{"formula": "NbIr4Zn2Sn", "sg": "P4/mmm", "xc": "ML-r²SCAN", "highest plasma frequency [eV]": 5.96}
{"formula": "NaLa₂Ti₃Ag₅O₁₂", "sg": "Cm", "case": "(010)-oriented surface, from the bulk band edges", "xc": "ML-HSE", "electron affinity [eV]": 2.95}